Rough figures, taken from calculations and perturbed at random

With approximate HSE06, we obtain for P on Ge's site next to interstitial H in alpha-quartz GeO2 (P3121) (remark: the host may rearrange around P_Ge–H_i(0)) a +2/0 thermodynamic level below the CBM of 1.54 eV.
With approximate HSE06, we obtain for the La_Hf substitutional defect in the first coordination shell of the Si_Hf substitutional defect in HfSiO4 (I41/amd) (remark: the host may rearrange around La_Hf–Si_Hf(+1)) a ε(+1/0) measured down from the conduction band edge of 6.54 eV.